Approximate values from a learned model for real and hypothetical materials (not first-principles results):

ML-PBEsol run on AlPt4 [No. 87] finished: phonon-limited resistivity at 300 K = 34.8 μΩ cm
ML-r2SCAN run on interface between Zn3Sn and HfO2 (remark: a learned potential made the glass) finished: unrelaxed work of separation = 0.68 J/m²
ML-r2SCAN with hybrid band edges run on Al0.9Ta0.1O1.16N0.29 deposited on GaN (remark: a learned potential made the glass; this method failed a lab check) finished: electron barrier = 2.13 eV
ML-r2SCAN+rVV10 run on Y2MoO6(110) covered by PrB6(111) (remark: this method failed a lab check) finished: work of separation = 1.09 J/m²